Estimates for ideal, clean interfaces

crystal  functional  remark  work of separation [J/m²]
Im-3m Cr(110) on F-43m CdTe(110)  ML-r2SCAN+rVV10  this method failed a lab check: work of separation  1.61
Fm-3m LiCl(100) on P-31m CaSb2O6(10-12)  ML-r2SCAN+rVV10  -  0.64
film of hexagonal Pd2Si (0001) on CaFe2O4-type SrIn2O4 (100)  ML-r2SCAN+rVV10  this method failed a lab check: work of separation  2.39
film of orthorhombic Ti9Se2 (010) on tetragonal HfO2 (001)  ML-r2SCAN+rVV10  this method failed a lab check: work of separation  1.76